Estimated by a model fitted to DFT

4H-SiC, +1 state of interstitial P atoms
functional: ML-predicted r2SCAN
kinetic barrier to long-range diffusion: 1.59 eV

silicon, Na_i defect next to a single Al atom replacing Si
functional: ML-estimated HSE06
binding energy when E_F lies at mid-gap: 0.57 eV

θ-Al2O3, La on Al's site next to a vacancy of O
functional: ML-HSE06
binding energy of the -1 complex: 1.31 eV

HfO2 [P21/c], C migration by the interstitial mechanism, monoclinic, charge 0
functional: ML-HSE06
activation energy for migration: 2.31 eV